Neural-network predictions for possibly hypothetical materials (not calculations)

With ML-r²SCAN, we obtain for Mg6CuGa2 (space group P-62m) a formation enthalpy of -0.12 eV atom⁻¹.
Calculations on Al6 Ir1 Pd5 (space group No. 71) with ML-r²SCAN yield a formation enthalpy of -0.91 eV atom⁻¹.
Calculations on Ba2 Si2 Zn1 (space group No. 71) with ML-r²SCAN yield a formation enthalpy of -0.41 eV atom⁻¹.
With ML-r²SCAN, we obtain for Cu1 Ge2 Mn1 Y1 (space group No. 119) a formation enthalpy of -0.56 eV atom⁻¹.
With ML-r²SCAN, we obtain for Al10 Ge2 Mn1 Sr1 Ta2 (space group No. 8) a formation enthalpy of -0.24 eV atom⁻¹.
With ML-r2SCAN+U, we obtain for CsCuAlF6 (space group Cm) a formation enthalpy of -3.10 eV atom⁻¹.
With ML-r2SCAN+rVV10, we obtain for Ho1 Rb1 Se2 (space group No. 166) a formation enthalpy of -2.05 eV atom⁻¹.
With ML-HSE, we obtain for Mg1 O4 Y2 (space group No. 64) a formation enthalpy of -3.34 eV atom⁻¹.
With ML-r²SCAN, we obtain for Cu1 Mg3 Y2 (space group No. 166) a formation enthalpy of -0.11 eV atom⁻¹.
With ML-r2SCAN+rVV10, we obtain for Ag1 C2 Na1 (space group No. 123) a formation enthalpy of 0.26 eV atom⁻¹.
With ML-r²SCAN, we obtain for Ag4 Au8 Cd8 Mg1 Sc1 (space group No. 12) a formation enthalpy of -0.26 eV atom⁻¹.
Calculations on Hf1 O3 Rb2 (space group No. 12) with ML-r²SCAN yield a formation enthalpy of -2.68 eV atom⁻¹.